Predictions of a model fitted to DFT:

When CdCrTeO₆ (space group Cc) is calculated with ML-r²SCAN and HSE06, the high-frequency dielectric constant ε∞ is 4.41.

When BaWNF5 (space group Cm) is calculated with ML-DFT-HSE06, the high-frequency dielectric constant ε∞ is 2.58.

When KGa₂Ge₂Se₂Br₅ (space group P2₁/m) is calculated with ML-DFT-HSE06, the high-frequency dielectric constant ε∞ is 4.41.

When TlInBr₄ (space group Pnna) is calculated with ML-DFT-HSE06, the high-frequency dielectric constant ε∞ is 3.76.